Learned estimates of DFT results for possibly hypothetical materials:

Formula	Space group	Case	Functional	Remark	Result
Mg2Sn(111) (Fm-3m) on HfO2(111) (Fm-3m)	-	-	ML-r²SCAN+rVV10 with HSE06 band edges	-	valence offset (film less substrate) 4.99 eV
Cu2Pd3O8	C2/m	-	ML-r2SCAN	-	electronic permittivity 9.7
Ca0.5Pb0.5SnO3/BaSnO3, coherently strained to (001)-oriented BaSnO3	-	-	an ML model of a dielectric-dependent hybrid+SOC	this method failed a lab check	hole barrier from the first layer into the second 1.05 eV
AlBeO4Sc	No. 62	-	ML-r2SCAN	-	hole mass 2.21 m_e
Br3Cl3La6U2	No. 11	-	ML-HSE06	-	estimated band gap 0.00 eV
InPaPb2S6	No. 14	-	ML-r²SCAN+rVV10	without LO-TO splitting	highest zone-center phonon 345 cm⁻¹
Si2Nb2O9 in contact with InAs	-	-	ML-r²SCAN with hybrid band edges	a learned potential made the glass; this method failed a lab check	electron barrier 2.54 eV
KNa3Lu4F16	P21/c	-	ML-HSE06, on the structure from r²SCAN	-	electronic permittivity in HSE06 2.10
Mo in Ni at 750 K	-	-	ML-r2SCAN	-	free energy of segregation to grain boundaries -0.28 eV
V5Si3/SiGe(110) interface	-	-	ML-r2SCAN	-	interface energy 1.60 J/m²
TaNi2Ga/Si(001) interface, with La segregated at the interface	-	-	ML-r²SCAN with HSE06 band edges	this method failed a lab check	electron barrier 0.31 eV
amorphous Sn66W23In11 oxide	-	-	ML-r2SCAN	a learned potential made the glass	static dielectric constant 14.3
C2LuN5Nd2O5	No. 15	-	ML-r2SCAN	without LO-TO splitting	highest zone-center phonon 2171 cm⁻¹
Lu2Mo4O15	No. 2	-	ML-HSE06	-	electronic permittivity 3.65
H in W at 800 K	-	-	ML-r2SCAN	-	free energy of segregation to grain boundaries -1.38 eV
V2RhPd	P4/mmm	Pd and Rh on each other's sites, charge: 0	ML-r2SCAN	-	energy to exchange two nearby atoms 0.08 eV
Rb2ZrSe3	C2/c	(110) surface	ML-r²SCAN+rVV10	-	surface energy 0.30 J/m²
BrO22Pr9Rb3Ru3	No. 62	-	ML-r²SCAN, quasi-harmonic to first order	-	mean linear thermal expansion at 300 K by r2SCAN 9.4 10⁻⁶/K
Na7NbP4	No. 31	-	ML-r²SCAN+D4	-	shear modulus 15.7 GPa
SrSiOSe2	C2/c	-	ML-r2SCAN	-	bulk modulus 34.1 GPa
Rh3Sb on amorphous Al2O3	-	-	ML-r2SCAN	a learned potential made the glass; this method failed a lab check	effective work function 4.70 eV
Al3GeS2 (0001) surface	No. 156	-	ML-r2SCAN	-	surface energy 0.03 J/m²
largely disordered LuPt/SiO2 gate stack	-	-	ML-r2SCAN	a learned potential made the glass	unrelaxed work of separation 2.66 J/m²
amorphous Mo64Pd36	-	-	ML-r2SCAN	a learned potential made the glass	density 10.62 g/cm³